# Approximate values from a learned model (not first-principles results)

Mg2SnSiAs4 [I-4], Mn on Sn's site, in the growth that favours it most by ML-r2SCAN+rVV10 with HSE06 band edges (remark: further charges may be stable) -> defect formation energy with EF halfway between the VBM and CBM 1.21 eV
F4ILi3MgO3 [Pmn2_1], missing F atom, in the growth that favours it most by ML-r2SCAN with HSE06 band edges (remark: further charges may be stable) -> defect formation energy with EF halfway between the VBM and CBM 1.50 eV